Estimated by a model fitted to DFT

Task: estimate the surrogate r2SCAN+rVV10 result for the monoclinic bismuth dioxide (100)/cubic rubidium auride (110) interface.
Answer: ideal work of separation (W_sep) 1.24 J/m²

Task: estimate the surrogate r2SCAN+rVV10 result for the orthorhombic Ir2Si (010)/cubic dysprosium oxide (110) interface (remark: this method failed a lab check: work of separation).
Answer: ideal work of separation (W_sep) 1.69 J/m²

Task: estimate the surrogate r2SCAN+rVV10 result for the tetragonal ditungsten boride (001)/tetragonal tungsten trioxide (001) interface (remark: this method failed a lab check: work of separation).
Answer: ideal work of separation (W_sep) 1.99 J/m²

Task: estimate the surrogate r2SCAN+rVV10 result for the rhombohedral PdCoO2 (01-12)/orthorhombic vanadium monoboride (001) interface.
Answer: ideal work of separation (W_sep) 3.42 J/m²

Q: What does surrogate r2SCAN+rVV10 give for Pm-3m Mg3NF3(100) on I41/amd Mg2NF(001)?
A: The ideal work of separation (W_sep) is 2.02 J/m².

Task: estimate the surrogate r2SCAN+rVV10 result for the hexagonal YGa2 (10-11)/cubic sodium (100) interface.
Answer: ideal work of separation (W_sep) 0.99 J/m²

Q: What does surrogate r2SCAN+rVV10 give for the orthorhombic nickel monoboride (010)/cubic lead selenide (100) interface (remark: this method failed a lab check: work of separation)?
A: The ideal work of separation (W_sep) is 0.96 J/m².

Q: What does surrogate r2SCAN+rVV10 give for the rhombohedral nickel(II) sulfide (02-21)/hexagonal beryllium (0001) interface?
A: The ideal work of separation (W_sep) is 2.03 J/m².

Q: What does surrogate r2SCAN+rVV10 give for Im-3m W(100) on R-3m KPrTe2(0001) (remark: this method failed a lab check: work of separation)?
A: The ideal work of separation (W_sep) is 0.48 J/m².

Task: estimate the surrogate r2SCAN+rVV10 result for the orthorhombic nickel monosilicide (011)/cubic calcium sulfide (100) interface (remark: this method failed a lab check: work of separation).
Answer: ideal work of separation (W_sep) 0.91 J/m²

Q: What does surrogate r2SCAN+rVV10 give for the cubic palladium diarsenide (100)/cubic TbHg (100) interface?
A: The ideal work of separation (W_sep) is 3.05 J/m².

Task: estimate the surrogate r2SCAN+rVV10 result for P63/mcm Ti5Si3(10-11) on P63/m Ti3Se4(11-20).
Answer: ideal work of separation (W_sep) 2.05 J/m²